Surrogate-model predictions

## TaGe2(0001) (P6222) on SrNb4O6(001) (P4/mmm)
ML-r2SCAN+rVV10 results
separation work: 1.62 J m-2

## In(001) (I4/mmm) on BaTiO3(100) (Amm2)
ML-r2SCAN+rVV10 results
remark: this method failed a lab check: work of separation
separation work: 0.7 J m-2

## F-43m TmNiSb(110) on P21/c As2Se3(010)
ML-r2SCAN+rVV10 results
separation work: 1.29 J m-2

## ScRh3(100) (Pm-3m) on TaIr3(100) (Pm-3m)
ML-r2SCAN+rVV10 results
separation work: 7.35 J m-2

## Pm-3m TiIr3(110) on Cmm2 V2MoO8(010)
ML-r2SCAN+rVV10 results
remark: this method failed a lab check: work of separation
separation work: 2.77 J m-2

## P6/mmm ZrB2(0001) on P63/mmc InSe(0001)
ML-r2SCAN+rVV10 results
remark: this method failed a lab check: work of separation
separation work: 1.99 J m-2

## Mo2B(101) (I4/mcm) on Co2B(110) (I4/mcm)
ML-r2SCAN+rVV10 results
separation work: 5.29 J m-2

## CoSn2(110) (I4/mcm) on PdCu3(111) (Pm-3m)
ML-r2SCAN+rVV10 results
separation work: 2.42 J m-2

## MoO2(100) (P42/mnm) on RuAl(111) (Pm-3m)
ML-r2SCAN+rVV10 results
separation work: 2.5 J m-2

## Ti6Ge5(010) (Ibam) on Pt(110) (Fm-3m)
ML-r2SCAN+rVV10 results
separation work: 5.03 J m-2

## MoSi2(101) (I4/mmm) on WSi2(101) (I4/mmm)
ML-r2SCAN+rVV10 results
separation work: 5.43 J m-2

## P4/mcc NbTe4(111) on F-43m CdTe(111)B
ML-r2SCAN+rVV10 results
remark: this method failed a lab check: work of separation
separation work: 0.53 J m-2

## C2/m CuAl(001) on R-3m Ba2NF(10-14)
ML-r2SCAN+rVV10 results
remark: this method failed a lab check: work of separation
separation work: 1.39 J m-2

## P63/mmc Ti(0001) on I4/mmm Pr2O2Te(103)
ML-r2SCAN+rVV10 results
remark: this method failed a lab check: work of separation
separation work: 2.1 J m-2

## TaTe2(20-1) (C2/m) on LaPt2(111) (Fd-3m)
ML-r2SCAN+rVV10 results
separation work: 1.62 J m-2

## Ir(100) (Fm-3m) on Cu3TaSe4(100) (P-43m)
ML-r2SCAN+rVV10 results
remark: this method failed a lab check: work of separation
separation work: 1.59 J m-2